stannite Ag$_{2}$CdSnS$_{4}$ (001) surface by ML-RPBE → adsorption energy of atomic hydrogen at the GGA-RPBE level 1.13 eV